Machine-learning estimates

[ML-r2SCAN+rVV10 and r2SCAN] Ba3Sr2CaS6 in C2/m: hole polaron binding = 91 meV
[ML-r2SCAN meta-GGA] tetragonal Ti4MnRu3 in P4/mmm, #123: states at Fermi level = 0.39 per eV per atom
[ML-r2SCAN meta-GGA] tetragonal Fe3As in I-4, #82: zero point energy = 34 meV/atom
[ML-r2SCAN meta-GGA] BaVO3Br in Pnma, at 300 K: median speed (heat carriers) = 2.3 km/s